Calculated results with some random noise added

{"compound": "4H-SiC", "system": "C on Si's site next to P on Si's site", "method": "approximate HSE06", "neutral-state association energy [eV]": 0.35}
{"compound": "wurtzite GaN", "space_group": "P63mc", "system": "complex of a F atom occupying a N site and substitutional S on the N sublattice", "method": "approximate HSE06", "binding energy in the neutral charge state [eV]": 0.86}
{"compound": "monoclinic ZrO2", "system": "1NN complex of the F-on-O substitution with Nb at a site normally held by Zr", "method": "approximate HSE06", "binding energy (positive if they attract) (F_O(+1) + Nb_Zr(+1) → F_O–Nb_Zr(+2)) [eV]": -0.46}
{"compound": "A-type La2O3", "system": "nearest-neighbour configuration of Zr occupying one La site and a single La vacancy", "method": "approximate HSE06", "binding energy of the complex formed via Zr_La(+1) + v_La(-3) → Zr_La–v_La(-2) [eV]": 0.77}
{"compound": "HfO2", "space_group": "Pca21", "system": "C on O's site next to a vacancy of O", "method": "approximate HSE06", "remark": "the host may rearrange around C_O–v_O(+6); C_O–v_O(+6) may not be converged; the host may rearrange around C_O(+4)", "binding energy (positive if they attract) (C_O(+4) + v_O(+2) → C_O–v_O(+6)) [eV]": -0.34}
{"compound": "C", "space_group": "Fd-3m", "system": "S_C-C_i complex", "method": "approximate HSE06", "remark": "the host may rearrange around S_C–C_i(-1)", "energy lowering upon pairing, S_C(0) + C_i(-1) → S_C–C_i(-1) [eV]": 5.73}
{"compound": "wurtzite AlN", "system": "N interstitial beside O in place of one N atom", "method": "approximate HSE06", "remark": "O_N–N_i(+3) is lower with its parts further apart; the host may rearrange around O_N–N_i(+3)", "binding energy (positive if they attract) (O_N(+1) + N_i(+2) → O_N–N_i(+3)) [eV]": -1.44}